Estimates, from a fitted model

# ML-estimated room-temperature thermal conductivity [W/mK]; ML-estimated bulk modulus [gigapascals]; ML-estimated formation enthalpy [eV/atom]; ML-estimated shear modulus [gigapascals]; ML-estimated Debye temperature [kelvins]
Nb5(GeP)2: 12 188 -0.79 101 418
Sr2LaAg5Se6: 0.46 51 -1.12 21.7 200
SrSe3: 1.2 37.0 -1.15 21.6 215
Zr1.12Ir0.9604Nb0.0196Sb0.9: 7.6 157 -0.99 69 283
RbSrZrF7: 1.1 38.0 -3.92 20.8 284
Ni0.45Hf0.55InSb (F-43m): 12 77 -0.40 36.9 221
Cd0.93Zn0.07Se: 4.2 53 -0.73 16.3 187
CsLi4FeAg2I10: 0.51 14.4 -0.97 6.0 118
SrIn2N2: 9 102 -0.51 63 370
Er2Sn2S2O13: 3.7 105 -2.36 45.5 403
DyGaAs2: 6.7 81 -0.92 36.6 271
SrAlB3O7: 6.2 178 -3.06 116 810
BaTiAs2: 2.2 56 -1.11 31.4 266
GaGeTe3: 1.0 35.1 -0.27 15.9 181
Ba4ErB3O10 (Cm): 1.6 78 -3.22 34.1 333
Ru0.95Zr0.05Se2: 7.8 149 -0.60 92 389